Read every value below as a machine-learned estimate of what the stated method would give, not as a calculation or measurement. Some random noise has been added.

The best-site segregation energy (interface minus semiconductor interior) that ML-predicted DFT-r2SCAN assigns to Nb at an interstitial site where YAu meets Si (110) (remark: an idealized interface) is about -2.2 eV.
Density functional theory with ML-predicted DFT-r2SCAN puts the segregation energy per atom (most stable interface position minus a position inside the semiconductor) for a single Nb interstitial at the plane of contact between Ni2Ge (Co2Si type) and Ge (001) (remark: an idealized interface) at about -2.5 eV.
The bulk-to-interface segregation energy obtained with ML-predicted DFT-r2SCAN for a single O interstitial at the boundary between SiGe (001) and a film of RhSi (FeSi type) (remark: an idealized interface) is -0.9 eV.
Checked the ML-predicted DFT-r2SCAN interfacial segregation energy (energy at the preferred interface site, taking the semiconductor interior as zero) for an interface between Cd (hcp) and Si (110) containing the Sc_i defect (remark: an idealized interface) and got -1.76 eV.
We report the ML-predicted DFT-r2SCAN interface segregation energy (lowest-energy interface site minus semiconductor bulk site) for Zr at an interstitial site at the Ge (111) face beneath a layer of GdSi2 (remark: an idealized interface) as -2.5 eV.
ML-predicted DFT-r2SCAN | a substitutional Sn atom at the buried interface of Zn-covered Ge (001) (remark: an idealized interface) | minimum segregation energy (interface minus semiconductor interior, at the most favourable site) | -0.3 eV
Based on ML-predicted DFT-r2SCAN, the segregation energy (final minus initial energy as the dopant leaves the semiconductor interior for the best interface site) for the Tl/Si (001) heterointerface hosting one Al atom in place of a host Si atom (remark: an idealized interface) is estimated at -0.80 eV.
Density functional theory with ML-predicted DFT-r2SCAN puts the segregation energy (energy change on moving the dopant from inside the semiconductor to its most stable interface site) for interstitial W sitting between the NiSi film and the Ge (111) surface (remark: an idealized interface) at -2.5 eV.
Estimated segregation energy (final minus initial energy as the dopant leaves the semiconductor interior for the best interface site) for Te occupying one Ge site at the Ge (001) face beneath a layer of Pd5In3 (remark: an idealized interface) (ML-predicted DFT-r2SCAN): about -2.1 eV.
Q: What is the ML-predicted DFT-r2SCAN energy of segregation (dopant at the optimal interface site minus dopant in the semiconductor) for Mg substituting for Si where Hf3Ge2 meets Si (001) (remark: an idealized interface)? A: about -3.17 eV.
The ML-predicted DFT-r2SCAN data give the bulk-to-interface transfer energy (dopant energy at the best interface site minus that in the semiconductor) for the Na_i defect at the boundary between SiGe3 (001) and a film of a-Y0.8Ta0.2O1.7 (remark: an idealized interface; a learned potential made the glass) as -2.23 eV.
As for a single B atom replacing Si at the boundary between Si (001) and a film of Ni (remark: an idealized interface), the segregation energy (best interface site versus semiconductor bulk, negative values favour pile-up) with ML-predicted DFT-r2SCAN comes out at -0.28 eV.
The ML-predicted DFT-r2SCAN functional places the interfacial dopant segregation energy for a single As atom replacing Si at the interface of NiGe on SiGe (001) (remark: an idealized interface) at about -0.9 eV.
The ML-predicted DFT-r2SCAN data give the interfacial segregation energy for NbB2 (AlB2 type) on Si (110) with an extra Zr atom between lattice sites at the interface (remark: an idealized interface) as -2.5 eV.
If ML-predicted DFT-r2SCAN is used for the Cl_i defect at the interface that Si (001) forms with Ga (remark: an idealized interface), the resulting segregation energy (negative when the best interface site is more stable than a site inside the semiconductor) is -4.49 eV.
Modelling one Na atom in an interstitial position at the interface of Si (001) with an overlayer of CaGe (remark: an idealized interface) with ML-predicted DFT-r2SCAN, one finds that the interface segregation energy (referenced to the dopant inside the semiconductor, negative if the best interface site attracts it) is -1.10 eV.
If ML-predicted DFT-r2SCAN is used for Mg substituting for Si at the Si (001) face beneath a layer of GdSi2 (remark: an idealized interface), the resulting interface segregation energy (lowest-energy interface site minus semiconductor bulk site) is about -2.6 eV.
The segregation energy per dopant atom for one B atom in place of a host Si atom at the buried interface of Mo3Si-covered Si (110) (remark: an idealized interface), according to ML-predicted DFT-r2SCAN, is -1.0 eV.
